Predictions of a model fitted to DFT for real and hypothetical materials.

When amorphous Hf81La10Sc9 oxide is calculated with ML-r2SCAN+rVV10 (remark: a learned potential made the glass), the Young's modulus is 139 GPa.
We ran ML-HSE06 on Th2MgSe5 [P21/c, monoclinic] and found that its predicted band gap is 2.12 eV.
When monolayer BiOBr on TiTe2 is calculated with ML-r2SCAN+rVV10 with HSE06 band edges (remark: this method failed a lab check), the electron barrier is 0.13 eV.
When Ta3Si [Pm-3m] is calculated with ML-r2SCAN, the bulk modulus is 215 GPa.